# Output of a DFT surrogate for known or invented materials (not first-principles results)

ML-r2SCAN+rVV10 gives Ta2O5-HfO2-ZrO2 glass (27.3 mol% HfO2 and 21.2 mol% ZrO2, balance Ta2O5) (remark: a learned potential made the glass) a tensile modulus of 105 GPa.
ML-DFT-r2SCAN predicts that a Pt3Sb/a-SiO2 gate stack (remark: a learned potential made the glass; this method failed a lab check) has a Φm,eff of 4.73 eV.
ML-HSEsol predicts that rhombohedral ZnInAsSe [R3m] has a static εr of 11.7.
ML-r2SCAN+rVV10 gives DyFeCO [R-3m] (remark: 4f levels left out) a predicted bandgap of 0.00 eV.
ML-r2SCAN+rVV10 predicts that SnMnSi2 [Pca21] has a ΔHf of 0.03 eV atom⁻¹.
ML-r2SCAN with HSE06 band edges predicts that an iridium self-interstitial in orthorhombic IrF4 [Cmce] (in the growth that favours it most) (remark: further charges may be stable) has a midgap formation energy of 3.51 eV.
ML-HSE06 with spin–orbit coupling gives the In0.875Ga0.125As/GaP interface (substrate: InP(001)) (remark: this method failed a lab check) a ΔEc (GaP relative to In0.875Ga0.125As) of 0.49 eV.
ML-r2SCAN+rVV10 predicts that P42/mnm IrO2(100) on I-42d AgGaS2(101) (remark: this method failed a lab check) has a W_sep of 1.40 J m-2.
ML-r2SCAN+U+rVV10 predicts that LiNi2ScS4 [Cmmm] has a bulk elastic modulus of 84 GPa.
ML-r2SCAN+U and HSE06 predicts that orthorhombic Ba2MnF7 [Immm] has a static εr of 9.2.
ML-DFT-r2SCAN gives monoclinic Al2Cr2AsS6 [C2/m] (remark: without LO-TO splitting) a highest Γ-point phonon frequency of 391 1/cm.
ML-r2SCAN+rVV10 with HSE06 band edges gives strontium substituting for silver in rhombohedral Rb3Ag3As2 [R-3m] (in the growth that favours it most) (remark: further charges may be stable) a midgap formation energy of 2.20 eV.
ML-DFT-r2SCAN gives monoclinic Mg3Pt2Ti4 [C2/m] a ΔHf of -0.48 eV atom⁻¹.
ML-r2SCAN+rVV10 predicts that monolayer PtS2 on Al(110) has a Wad (unrelaxed) of 1.01 J m-2.
ML-DFT-r2SCAN predicts that trigonal BaGeTeO6 [P-31c] (remark: without LO-TO splitting) has a highest Γ-point phonon frequency of 724 1/cm.
ML-r2SCAN and r2SCAN+rVV10 predicts that monoclinic CsNaMgSnTe4 [P21] has a static εr of 8.6.
ML-DFT-r2SCAN gives Ga at infinite dilution in hexagonal Zr [P6/mmm] a solution energy E_sol (elemental solute reference) of -0.85 eV.
ML-r2SCAN+U gives rhombohedral YCoB2O6 [R3] a predicted bandgap of 2.55 eV.
ML-r2SCAN+rVV10 gives orthorhombic Y2Sn2BiP(111) [Cmcm] a WF of 3.99 eV.
ML-r2SCAN with HSE06 band edges predicts that N on Te's site in Tl2Cd5Te8 [I-4m2] (in the growth that favours it most) (remark: further charges may be stable) has a midgap formation energy of 3.87 eV.
ML-r2SCAN+rVV10 gives Al0.51Si0.29B0.2O0.84N0.54 glass (remark: a learned potential made the glass) a volumetric mass density of 2.81 g cm⁻³.
ML-r2SCAN+U predicts that rhombohedral TaNb2MoO6 [R3] (remark: without LO-TO splitting) has a highest Γ-point phonon frequency of 717 1/cm.
ML-r2SCAN with HSE06's shift predicts that ZrO2-TiO2-La2O3 glass (39.8 mol% TiO2 and 2 mol% La2O3, balance ZrO2) (remark: a learned potential made the glass; this method failed a lab check) has a predicted Tauc bandgap Eg of 4.32 eV.
ML-DFT-r2SCAN gives the (212) surface of Sr3Pt2Ga4 [P4/mmm] a WF of 3.03 eV.
ML-r2SCAN+rVV10 with HSE06 band edges predicts that bismuth substituting for arsenic in orthorhombic ordered Al0.8In0.05Ga0.15As [Fddd] (remark: further charges may be stable) has a transition level ε(0/+) measured from the VBM of 0.16 eV.
ML-RPBE predicts that monoclinic Zn6AlTe2(001) [P21/m] has a DFT-RPBE adsorption energy E_ads of H of 0.31 eV.
ML-DFT-r2SCAN predicts that SiO2-Y2O3-Al2O3 glass (23.3 mol% Y2O3 and 10 mol% Al2O3, balance SiO2) (remark: a learned potential made the glass) has a ΔE_form of -3.27 eV atom⁻¹.
ML-r2SCAN on a learned potential's paths gives molybdenum vacancy hopping in monoclinic MoMn3B4 [Pm] (path: the easiest) an activation barrier for hopping of 3.50 eV.
ML-r2SCAN+rVV10 and PBEsol+U predicts that orthorhombic RbNaHgSnTe4 [Iba2] has a static εr of 13.7.
ML-r2SCAN+rVV10 predicts that tetragonal AgMg2GaTe4(102) [I-42m] has a surface energy γ of 0.45 J m-2.
ML-r2SCAN+rVV10 gives a pair of Cu_N and N_Cu antisite defects in hexagonal OCuN [P63/mmc] (charge: 0) an E_f (close antisite pair) of 2.86 eV.
ML-r2SCAN+rVV10 gives monoclinic La6As2SnTe3 [C2/m] a modulus of elasticity in shear of 34.7 GPa.